None of the values below was calculated or measured; each is a machine-learned estimate of what the named method would yield. Some random noise has been added.

At the surrogate r2SCAN level, the segregation energy (dopant energy at the best interface site minus that inside the semiconductor) for a single Fe interstitial at the interface between Pd and Si(110) (remark: an idealized interface) is -2.1 eV.
Next is the RuAl(110)/rhombohedral oxyfluoride-type YOF(0001) boundary decorated with N at 0.56 monolayer coverage (remark: not checked against measurements), where surrogate r2SCAN puts the work of separation (relaxed separated slabs minus the joined interface, per unit area, with the impurity on its preferred side) at 0.5 J/m².
For reference, the surrogate r2SCAN segregation energy (minimum dopant energy over interface sites minus its energy within the semiconductor) for an interstitial Sc atom in the interfacial region of Nb6C5/Si(111) (remark: an idealized interface) is -2.7 eV.
The binding energy (separated minus paired, all defects neutral) that surrogate HSE06 assigns to a pair of adjacent defects in silicon comprising Mo occupying one Si site and a single Bi atom replacing Si is 1.7 eV.
In surrogate r2SCAN, the best-site segregation energy (interface minus semiconductor interior) associated with S substituting for Ge where GdSi2 meets Ge(111) (remark: an idealized interface) is -2.8 eV.
Surrogate r2SCAN | Al at a site normally held by Si at the interface of LaIr2 on Si(110) (remark: an idealized interface) | interface segregation energy (lowest-energy interface site minus semiconductor bulk site) | -0.91 eV
What does surrogate r2SCAN give for the interfacial segregation energy (energy at the preferred interface site, taking the semiconductor interior as zero) of the Zr2Si/Ge(111) interface with substitutional S on the Ge site (remark: an idealized interface)? about -3.4 eV.
Q: What is the surrogate r2SCAN interface segregation energy for substitutional Sn at an interface site in the amorphous Al0.9Mg0.1O1.45/SiGe(001) stack (remark: an idealized interface; a learned potential made the glass)? A: 0.2 eV.
At the surrogate HSE06 level, the pair dissociation energy (energy needed to split the neutral pair into isolated neutral defects) for monolayer MoTe2 in which the Te vacancy has captured an adsorbed Zr atom is 2.0 eV.
Using surrogate HSE06, we find that the incremental binding energy (separate cluster and interstitial minus the combined complex, all neutral) for a monovacancy with three Sn substituted in its first shell in silicon with B at an interstitial site attached is 5.31 eV.
Applied to substitutional Ni on the Ge site and a vacancy on the Ge sublattice side by side in SiGe, surrogate HSE06 gives the pair stabilization energy (energy saved by combining two neutral defects into a neutral complex) as -0.04 eV.
